Estimates, from a fitted model

Q: What is the ML-estimated Debye temperature of Te0.95S0.05?
A: 151 K.
Q: What is the ML-estimated Debye temperature of the aluminum iron iodide Al4Fe2I?
A: 275 K.